crystal, symmetry, case, theory, surface formation energy [J/m²]
CuCd3Pd(SeO4)3, C2/c, (010) facet, ML-r2SCAN+rVV10, 0.72